Estimates for ideal, clean interfaces

SrZn₂P₂(0001) covered by YGe(111) was studied in ML-predicted r2SCAN+rVV10 (remark: this method failed a lab check: work of separation), where its work of separation per unit area equals 1.38 J/m2.

Fm-3m ScS(100) on I-4 Cu2ZnGeTe4(001) was studied in ML-predicted r2SCAN+rVV10 (remark: this method failed a lab check: work of separation), where its work of separation per unit area equals 1.12 J/m2.

KTaO₃(110) covered by Cu₆Sn₅(100) was studied in ML-predicted r2SCAN+rVV10 (remark: this method failed a lab check: work of separation), where its work of separation per unit area equals 0.81 J/m2.

Tm(101̄1) covered by W₅Si₃(110) was studied in ML-predicted r2SCAN+rVV10, where its work of separation per unit area equals 3.63 J/m2.